Surrogate-model predictions

Task: estimate the surrogate r2SCAN result for In migration by the vacancy mechanism in ZrN [Fm-3m] (rock-salt, on Zr's site, paired with a vacancy of Zr).
Answer: migration barrier 4.06 eV

Task: estimate the ML-predicted r2SCAN result for Li on the Al site paired with a Al vacancy [-5] in Al2O3 (θ-phase).
Answer: migration enthalpy 2.18 eV

Q: What does ML-HSE06 give for As at a site normally held by B and P at a site normally held by N on neighbouring sites in h-BN [P63/mmc]?
A: The binding energy for E_F pinned at mid-gap is 1.61 eV.

Task: estimate the estimated HSE06 result for O on the C sublattice with the F interstitial as its nearest neighbour in cubic diamond (C).
Answer: binding energy associated with O_C(0) + F_i(-1) → O_C–F_i(-1) 2.18 eV